- PaCa2Na3S6 (space group No. 12): ML-r²SCANh static εr 11
- interface between Ti3Y and a-SiO2: ML-r2SCAN (remark: a learned potential made the glass; this method failed a lab check) EWF 3.3 eV
- Mo3Bi2Lu6O21 (space group No. 15), Bi diffusion via vacancies, ion charge: 3, path: the easiest: ML-HSE06 on a learned potential's paths diffusion energy barrier 2.4 eV
- Sr4GeSiS8 (space group No. 26): ML-r²SCAN+rVV10 effective mass of holes 2.2 m_0
- Rb3BaYZrSb4 (space group P1), (011) surface: ML-r2SCAN VBM depth below vacuum 3.0 eV
- interface between MoNb and a-SiO2: ML-r2SCAN (remark: a learned potential made the glass) work of separation with slabs frozen at the interface geometry 2.0 J m⁻²
- (211)-oriented Sb2Cd5O8 surface (space group No. 139): ML-r2SCAN E_surf 0.4 J m⁻²
- GdSc3O6 (space group No. 148): an ML model of an optimally tuned hybrid with spin-orbit coupling estimated energy band gap 6.8 eV
- non-crystalline O-Ga-Sb-Te (32 at.% Ga, 23 at.% Sb and 9 at.% Te, balance O): ML-r²SCAN+D3 (remark: a learned potential made the glass) E_form -0.9 eV/atom
- non-crystalline Se-S-As (38 at.% S and 12 at.% As, balance Se): ML-r²SCAN+rVV10 (remark: a learned potential made the glass) ρ 3.4 g cm⁻³
- La2SiO4CN2 (space group No. 14): ML-r2SCAN B0 102 GPa
- ScPbInF6 (space group No. 1): ML-r²SCAN+U+rVV10 effective mass of electrons 1.0 m_0